| crystal | space group | method | remark | result |
|---|---|---|---|---|
| K2Mg2US6 | C2/m | ML-r2SCAN+rVV10 | - | average volume per atom 24.7 Å³ per atom |
| YGe₁₁Si | C2/m | ML-r2SCAN | - | density of states at the Fermi energy 0.129 per eV per atom |
| CaPt₄Au₈ | I4/mmm | ML-r2SCAN | - | reflectivity at the bottom of the spectral dip 48.4 % |
| strontium bromide | Fm3̄m | ML-r2SCAN | - | electron Fröhlich coupling constant 2.94 |
| La₂CuAg | Pmc2₁ | ML-r2SCAN | - | largest atomic magnetic moment 0.090 Bohr magnetons |
| RbSr₃ZnMo₄F₂₄ | P2₁/m | ML-r2SCAN+U shifted to the HSE06 gap | - | maximum theoretical PV efficiency for a 0.5-micrometer-thick absorber (direct absorption only) 8.0 % |
| La6Ag2BN | P21/c | ML-r2SCAN | - | average volume per atom 27.6 Å³ per atom |
| BaIrAuAl₄ | P4/mmm | ML-r2SCAN | - | first (lowest) plasmon energy 12.7 eV |
| Zr₃Pd₂Al | P4/mmm | ML-r2SCAN | - | T_lum (film thickness 10 nm) 29.5 % |
| MgSnPbSe4 | I-42m | ML-r2SCAN+rVV10 | - | m_e* (DOS) 1.03 m_e |
| HfTe₂ (0001)/InGaSb₂ (100) [zincblende (110)] | - | ML-r2SCAN+rVV10 with HSE06 band edges | this method failed a lab check | Schottky barrier height for holes -0.22 eV |
| Co₇Al | Im3̄m | ML-r2SCAN | - | interband ε_2 at 0.5 eV 79 |
| Y₆FeP₂ | P6̄2m | ML-r2SCAN | - | largest on-site spin moment (sphere-integrated) 2.67 Bohr magnetons |
| Re3Ni4Ga | I4/mmm | ML-r2SCAN | - | Fermi velocity v_F (rms) 3.43 ×10⁵ m/s |
| ZnCoTi(PO₄)₃ | R3c | ML-r2SCAN+U | - | hole effective mass in the ab plane 2.26 m_e |
| SnNiO₄ | C222₁ | ML-r2SCAN | - | magnetic ordering temperature in the mean-field approximation 96 K |